# Values estimated by a neural network for real and hypothetical materials (not simulated directly)

Formula & Space group & Case & Functional & Remark & Result \\
\hline
Bi (0001)/Hf-terminated orthorhombic perovskite-type SrHfO3 (101) stack & - & - & ML-r2SCAN+rVV10 with HSE06 band edges & - & E_c − E_F at the interface 3.20 eV \\
Sr8In2SiGe8 & Imm2 & (132) surface & ML-BEEF-vdW, on RPBE's structures & - & ΔE_ads of O* (DFT, BEEF-vdW) -1.62 eV \\
HfW2 contact on GaN (10-10) & - & - & ML-r2SCAN with HSE06 band edges & this method failed a lab check & E_c − E_F at the interface 0.70 eV \\
(0 0 1)-oriented Cu18Ga20La5Ta12 surface & Fmm2 & - & ML-r2SCAN meta-GGA & - & work function 3.67 eV \\